CuZn(110)/Al-terminated Ti2AlN(0001)
functional: ML-r2SCAN+rVV10
remark: this method failed a lab check
work of separation: 2.78 J/m²

Au(001) on Pd2Si(11−21) (Fe2P structure)
functional: ML-r2SCAN+rVV10
remark: this method failed a lab check
work of separation: 2.60 J/m²

Ir(001) on NaCl(001) (rock salt structure)
functional: ML-r2SCAN+rVV10
remark: this method failed a lab check
work of separation: 0.55 J/m²

Sr(111)/Si-terminated RuSi(111)
functional: ML-r2SCAN+rVV10
remark: this method failed a lab check
work of separation: 2.23 J/m²

CoAl(110)/ZnO(11−20)
functional: ML-r2SCAN+rVV10
remark: this method failed a lab check
work of separation: 1.75 J/m²

Pd(111)/Mo-terminated MoB2(0001)
functional: ML-r2SCAN+rVV10
remark: this method failed a lab check
work of separation: 5.12 J/m²

In(101) on TiN(001) (rock salt structure)
functional: ML-r2SCAN+rVV10
remark: this method failed a lab check
work of separation: 1.04 J/m²

Rh(111) on N-ended Ta2N(11−21) (ε-Fe2N structure)
functional: ML-r2SCAN+rVV10
remark: this method failed a lab check
work of separation: 3.44 J/m²

Tl(0001) on HfN(110) (rock salt structure)
functional: ML-r2SCAN+rVV10
remark: this method failed a lab check
work of separation: 1.76 J/m²

CuPd(110)/Ti-terminated Ti5Si3(0001)
functional: ML-r2SCAN+rVV10
remark: this method failed a lab check
work of separation: 3.96 J/m²

Ru(0001) on ZnO(11−20) (wurtzite structure)
functional: ML-r2SCAN+rVV10
remark: this method failed a lab check
work of separation: 1.85 J/m²

Co(0001)/TiO2-terminated BaTiO3(001)
functional: ML-r2SCAN+rVV10
remark: this method failed a lab check
work of separation: 1.71 J/m²

Ce(111) on Nb-ended NbB2(0001) (aluminium diboride structure)
functional: ML-r2SCAN+rVV10
remark: this method failed a lab check
work of separation: 3.54 J/m²

Pt3Sn(111) on Mo2N(001) (anti-anatase structure)
functional: ML-r2SCAN+rVV10
remark: this method failed a lab check
work of separation: 3.29 J/m²

Na(110)/WO3(001)
functional: ML-r2SCAN+rVV10
remark: this method failed a lab check
work of separation: 1.91 J/m²

TiN(001)/LaOBr(001)
functional: ML-r2SCAN+rVV10
remark: this method failed a lab check
work of separation: 0.32 J/m²

Pt(001) on Ga-ended Ti2GaC(0001) (211 MAX structure)
functional: ML-r2SCAN+rVV10
remark: this method failed a lab check
work of separation: 4.77 J/m²

Ti(0001)/Al-terminated LiAlO2(101)
functional: ML-r2SCAN+rVV10
remark: this method failed a lab check
work of separation: 2.69 J/m²

V(110) on B-ended MgB2(10−14) (aluminium diboride structure)
functional: ML-r2SCAN+rVV10
remark: this method failed a lab check
work of separation: 4.17 J/m²

Pt3Sn(111)/Ni2B(112)
functional: ML-r2SCAN+rVV10
remark: this method failed a lab check
work of separation: 3.52 J/m²

Rh(111)/CaF2(110)
functional: ML-r2SCAN+rVV10
remark: this method failed a lab check
work of separation: 0.62 J/m²

Cu(001)/Zr-terminated CaZrO3(010)
functional: ML-r2SCAN+rVV10
remark: this method failed a lab check
work of separation: 1.29 J/m²

Ir(001)/Ti5Si3(10−10)
functional: ML-r2SCAN+rVV10
remark: this method failed a lab check
work of separation: 5.86 J/m²

NiAl(110) on AlN(11−20) (wurtzite structure)
functional: ML-r2SCAN+rVV10
remark: this method failed a lab check
work of separation: 1.92 J/m²